# ML estimates for real and hypothetical materials

Tc(CO)3(OH)·H2O in I-4
functional: ML-r²SCAN+rVV10
predicted E_g: 3.13 eV

amorphous Hf–Ba–Si–Al–O (17.9 at.% Hf, 7.3 at.% Ba, 6.6 at.% Si, 4.8 at.% Al and 63.4 at.% O)
functional: ML-r²SCAN+rVV10
remark: a learned potential made the glass
E-modulus: 91 GPa

NbB on AlGaSb2(110)
functional: ML-r2SCAN
interfacial energy: 1.46 J m-2

PdAgSb4 in P21/c
functional: ML-HSE06
predicted E_g: 0.00 eV

Mn3Mg2Ga in P4/mmm, (001) face
functional: an ML model of the study of adsorption in HSE06+D4 (starting from r²SCAN+rVV10's structures)
E_ads(H) from HSE06+D4: -0.46 eV

ordered ZnTe0.25S0.75 in P2/c, (010) face
functional: ML-r²SCAN+rVV10
ionisation energy: 5.78 eV

amorphous Lu–Ba–O (36.4 at.% Lu, 4.5 at.% Ba and 59.1 at.% O)
functional: ML-r²SCAN+rVV10
remark: a learned potential made the glass
density: 8.71 g cm⁻³

Mg3SrSe4 in P4_2/n, (001) face, from the bulk band edges
functional: ML-HSE06
ionisation energy: 5.93 eV

NiAs7 in Fm-3m, (110) surface
functional: ML-BEEF-vdW, on RPBE's structures
energy of adsorption E_ad of chlorine at the BEEF-vdW level: -0.46 eV

LiOH·H2O in P2_1/c
functional: ML-r2SCAN
remark: without LO-TO splitting
highest Γ-point phonon frequency: 3700 cm⁻¹

SrPd6Cr6 in Immm
functional: ML-r2SCAN
predicted E_g: 0.00 eV

Mo2C on ZnO(000-1)
functional: ML-r²SCAN with HSE06 band edges
remark: this method failed a lab check
φ_Bn: 0.18 eV

PdSi on β-Ga2O3(001)
functional: ML-r²SCAN with HSE06 band edges
remark: this method failed a lab check
φ_Bn: 0.47 eV

Pa4Ag2SeO12 in P21
functional: ML-HSE06
high-frequency dielectric constant ε_∞: 4.69

scandium nitride (ScN) in Fm-3m, interstitial Sc
functional: ML-r²SCAN with HSE06 band edges
remark: further charges may be stable
transition level ε(+1/0) measured from the VBM: 0.93 eV

BaY9Ga2S8 in P2/m, (10-3) face
functional: ML-PBEsol
surface energy γ: 0.69 J m-2

Na3BaNiBi5 in P4/nmm, (101) face
functional: ML-RPBE
ΔE_ads(OH) at the RPBE level: -0.62 eV

bismuth oxysulfide (Bi2O2S) in I4/mmm
functional: ML-r2SCAN
high-frequency dielectric constant ε_∞: 9.5

Cs4LaAmF12 in P-3m1, (10-10) face, from the bulk band edges
functional: ML-r2SCAN
ionisation energy: 5.89 eV

amorphous SiTeSe (atomic ratio Si:Te:Se = 7:62:31)
functional: ML-r²SCAN with HSE06's shift
remark: a learned potential made the glass; this method failed a lab check
predicted optical band gap (Tauc): 0.68 eV

Ba2HfOS3 in Pnnm, (010) face, from the bulk band edges
functional: ML-HSE06
ionisation energy: 5.50 eV

Ba solute in Ag at 600 K
functional: ML-r2SCAN
ΔG_seg (bulk → GB): -1.36 eV

Pnma YF3(101) covered by Fd-3m ZnGa2O4(111)
functional: ML-r²SCAN+rVV10 with HSE06 band edges
ΔE_v (film relative to the substrate): 3.78 eV

CaYO3 in P6_3mc
functional: ML-r²SCAN+U
average electron effective mass: 2.73 m_e